Surrogate-model predictions

At the surrogate HSE06 level, Si substituting for Al beside Be at an Al site in α-Al2O3 shows a fixed-charge binding energy for Be_Al(-1) + Si_Al(+1) → Be_Al–Si_Al(0) of 0.64 eV. At the ML-estimated HSE06 level, F occupying one Si site paired with Mg occupying one Si site at nearest-neighbour distance in 4H-SiC shows a binding energy in the neutral charge state of 3.53 eV. At the surrogate HSE06 level, the Al_Sr-Y_Ti pair in tetragonal SrTiO3 shows a neutral-state association energy of 3.24 eV. At the ML-estimated HSE06 level, a Ga_Zn substitution beside iron replacing a zinc atom in wurtzite ZnO [P63mc] (remark: shallow levels aren't counted) shows a +2/+1 thermodynamic level (from VBM) of 1.32 eV. According to ML-HSE06, the In_Hf substitutional defect adjacent to the H interstitial in o-HfO2 [Pca21] has a binding energy when E_F lies at mid-gap of 0.4 eV. At the surrogate HSE06 level, the S_C-Te_C complex in diamond (C) (remark: shallow levels aren't counted) shows a +2/+1 charge-state transition energy above the VBM of 2.08 eV. At the ML-predicted HSE06 level, the Cu_i-F_i complex in α-Ge shows a pair binding energy for a Fermi level at the conduction band's bottom of 0.46 eV. According to estimated HSE06, Ge on Si's site next to interstitial Cl in diamond cubic Si [Fd-3m] has a binding energy (Fermi level at the valence band's top) of -0.05 eV. At the estimated HSE06 level, the nearest-neighbour pair of Re at a site normally held by Hf and La on the Zr sublattice in HfZrO4 [Pc] (an ordered alloy) shows a binding energy (positive if they attract) (La_Zr(-1) + Re_Hf(-3) → La_Zr–Re_Hf(-4)) of -0.05 eV. According to surrogate HSE06, a nearest-neighbor pair of a chromium interstitial and arsenic substituting for nitrogen in wurtzite AlN has a defect-pair binding energy for As_N(0) + Cr_i(+1) → As_N–Cr_i(+1) of 0.45 eV. According to ML-estimated HSE06, diffusing Sb interstitials, q = +3 in CaF2 [Fm-3m] (fluorite-type) has an activation energy for migration of 1.99 eV. According to surrogate HSE06, the Sb_Ge-Mn_i complex in tetragonal GeO2 (remark: shallow levels aren't counted) has a transition level above valence band (+5/+4) of 0.13 eV. At the estimated HSE06 level, C on N's site next to Ca on Si's site in orthorhombic Si2N2O (remark: shallow levels aren't counted) shows a ε(-1/-2) above the valence band maximum of 3.11 eV. According to ML-HSE06, Ag on Sc's site next to F on O's site in bixbyite Sc2O3 (remark: shallow levels aren't counted) has a -1/-3 transition level relative to the CBM (downward) of 0.13 eV. According to ML-r2SCAN, Pd in interstitial configuration in charge state 0 in ZrSiO4 (zircon-type) has a kinetic barrier to long-range diffusion of 0.12 eV. According to surrogate HSE06, S replacing an O atom paired with Si substituting for O in crystalline InGaZnO4, with Ga and Zn ordered in rows has a fixed-charge binding energy (q = 0) of 0.75 eV. At the ML-predicted HSE06 level, substitutional Ti on the Mo sublattice beside Re on the Mo site in 2H-MoS2 [P63/mmc] shows a complex binding energy, Re_Mo(+1) + Ti_Mo(-2) → Re_Mo–Ti_Mo(-1) of 0.84 eV. According to surrogate HSE06, the 0 state of interstitial Zr atoms in ZnS [F-43m] (zinc-blende) has a migration energy of 1.34 eV. At the ML-predicted HSE06 level, the nearest-neighbour configuration of the Ag-on-Ti substitution and substitutional Zn on the Ti site in anatase TiO2 (remark: shallow levels aren't counted) shows a -2/-3 charge-state transition energy above the VBM of 1.43 eV. At the estimated HSE06 level, a nearest-neighbor pair of a Sr atom occupying a Ga site and a F atom occupying an O site in β-Ga2O3 [C2/m] shows a stabilization energy of the pair in F_O(+1) + Sr_Ga(0) → F_O–Sr_Ga(+1) of 0.63 eV. At the ML-HSE06 level, interstitial H beside substitutional Zr on the Zn sublattice in sphalerite ZnSe shows a complex binding energy for total charge +1 of 1.49 eV. According to ML-predicted HSE06, a vacancy left by a missing N atom immediately neighbouring the Sn_Si substitutional defect in beta-Si3N4 [P63/m] (remark: shallow levels aren't counted) has a +1/0 thermodynamic level (from VBM) of 2.56 eV. According to ML-predicted HSE06, substitutional O on the P site paired with the In vacancy at nearest-neighbour distance in zinc-blende InP has a binding energy (attraction positive) for O_P(+1) + v_In(-2) → O_P–v_In(-1) of 1.75 eV. At the surrogate r2SCAN level, As-site F with an adjacent As vacancy in the +1 charge state in GaAs [F-43m] (zinc-blende) shows a long-range migration barrier of 2.56 eV. According to surrogate HSE06, Ge in place of one Ga atom paired with Mn in place of one Ga atom in wurtzite GaN has a binding energy for E_F pinned at the conduction band's bottom of 0.52 eV. According to ML-HSE06, the Hf_La-Li_i complex in A-type La2O3 has an energy lowering upon pairing, Hf_La(+1) + Li_i(+1) → Hf_La–Li_i(+2) of 0.28 eV. According to estimated HSE06, the Co interstitial with F substituting for O as its nearest neighbour in ceria (CeO2) [Fm-3m] (remark: shallow levels aren't counted) has a +3/+2 level, VBM-referenced of 2.15 eV. At the ML-estimated HSE06 level, the Li_i defect next to substitutional Sb on the Si site in zinc-blende SiGe (an ordered alloy) (remark: shallow levels aren't counted) shows a position of the +2/0 level above the VBM of 0.9 eV. According to surrogate HSE06, the N_O-Nb_Al pair in rhombohedral LaAlO3 has a defect-pair binding energy for N_O(-1) + Nb_Al(+2) → N_O–Nb_Al(+1) of 0.94 eV. According to ML-predicted r2SCAN, Mo_N + V_N complex in rock-salt TiN has a long-range migration barrier of 3.8 eV. At the ML-estimated HSE06 level, a missing Zr atom paired with a C interstitial in m-ZrO2 (remark: shallow levels aren't counted) shows a distance of the 0/-2 level below the conduction band of 1.7 eV. According to ML-estimated HSE06, the Ge-on-Si substitution paired with Ag substituting for Si at nearest-neighbour distance in α-quartz SiO2 has a binding energy with pair and constituents neutral of 0.28 eV.